Estimates from a network trained on simulations for real and hypothetical materials (not calculations):

ML-r²SCAN+D4 run on Pt5 Sc3 Sr5 Zr2 (P1) finished: DOS at EF = 0.8 per eV per atom
ML-r²SCAN run on Hf2 Nb2 Ti4 W1 (P1̄) finished: DOS at EF = 1.1 per eV per atom
ML-r²SCAN run on C1 Cr5 Cu6 Ru4 Si1 (P3m1) finished: DOS at EF = 0.48 per eV per atom
ML-r²SCAN run on Al7 Ge2 Pb2 Pt7 Ti1 (C2) finished: DOS at EF = 0.28 per eV per atom
ML-r²SCAN run on H1 Mo2 N1 (R3̄m) finished: DOS at EF = 0.41 per eV per atom
ML-r²SCAN run on Cu2 Ge2 Zn1 (P3m1) finished: DOS at EF = 0.28 per eV per atom
ML-r²SCAN run on C3 Mo2 Nb1 (Pmn2₁) finished: DOS at EF = 0.30 per eV per atom
ML-r²SCAN run on Bi5In (P2/m) finished: DOS at EF = 0.43 per eV per atom
ML-r²SCAN run on Au15 Cs3 Ti1 W1 (Cm) finished: DOS at EF = 0.36 per eV per atom
ML-r²SCAN run on Al1 Cu3 Zn1 (I4mm) finished: DOS at EF = 0.25 per eV per atom
ML-r²SCAN run on Au4 Ga6 K1 (P6̄m2) finished: DOS at EF = 0.31 per eV per atom
ML-r²SCAN run on B4 Mn2 Nb1 (Immm) finished: DOS at EF = 0.25 per eV per atom